Estimates for ideal, clean interfaces

At the ML-predicted r2SCAN+rVV10 level, the V3Sn(100) (Pm-3n)/TbVO4(110) (I41/amd) interface (remark: this method failed a lab check: work of separation) shows a work of separation of 2.2 J m⁻². According to ML-predicted r2SCAN+rVV10, the Ga(001) (Cmce)/Zn2V2O7(110) (C2/m) interface (remark: this method failed a lab check: work of separation) has a work of separation of 0.6 J m⁻². According to ML-predicted r2SCAN+rVV10, Au(111) on NiSi(210) (MnP structure) (remark: this method has passed no lab check, and failed one on pairs that react) has a work of separation of 2.5 J m⁻². At the ML-predicted r2SCAN+rVV10 level, the W2B(101) (I4/mcm)/CoGe(001) (C2/m) interface shows a work of separation of 4.6 J m⁻². At the ML-predicted r2SCAN+rVV10 level, the CuSbS2(100) (Pnma)/TeO2(100) (P41212) interface shows a work of separation of 0.4 J m⁻². According to ML-predicted r2SCAN+rVV10, Fm-3m YSb(100) on I-43d Cu15Si4(100) has a work of separation of 1.6 J m⁻². At the ML-predicted r2SCAN+rVV10 level, the Ta2GaC(0001) (P63/mmc)/SrBi2Ta2O9(100) (Cmc21) interface (remark: this method failed a lab check: work of separation) shows a work of separation of 4 J m⁻². At the ML-predicted r2SCAN+rVV10 level, the GaP(100) (F-43m)/NaMgF3(010) (Pnma) interface shows a work of separation of 0.8 J m⁻². At the ML-predicted r2SCAN+rVV10 level, Fm-3m Co2FeSi(100) on F-43m CuCl(110) (remark: this method failed a lab check: work of separation) shows a work of separation of 1.5 J m⁻². At the ML-predicted r2SCAN+rVV10 level, the Nb3Se4(10-10) (P63/m)/La2O2S(0001) (P-3m1) interface (remark: this method failed a lab check: work of separation) shows a work of separation of 1.1 J m⁻². At the ML-predicted r2SCAN+rVV10 level, the Pd3S(001) (Cmcm)/Ti5Si3(10-10) (P63/mcm) interface shows a work of separation of 4.6 J m⁻². According to ML-predicted r2SCAN+rVV10, the Nb(110) (Im-3m)/TaO2(110) (P42/mnm) interface has a work of separation of 2.8 J m⁻².